Learned estimates of DFT results for possibly hypothetical materials (not simulated directly):

Task: estimate the ML-r2SCAN+rVV10 with HSE06 band edges result for Pt3Sn(111) on Si-ended La2SiO5(010) (X1 oxyorthosilicate structure).
Answer: n-type Schottky barrier height 2.92 eV

Q: What does ML-r2SCAN+rVV10 with HSE06 band edges give for Ni(111) on TiO2-ended BaTiO3(001) (cubic perovskite structure)?
A: The n-type Schottky barrier height is 0.14 eV.

Task: estimate the ML-r2SCAN+rVV10 with HSE06 band edges result for the Sn(100)–LaAlO3(10−14) (rhombohedral perovskite type) interface.
Answer: n-type Schottky barrier height 1.38 eV

Task: estimate the ML-r2SCAN+rVV10 with HSE06 band edges result for the Sr(001)–ThO2(110) (fluorite type) interface.
Answer: n-type Schottky barrier height 1.42 eV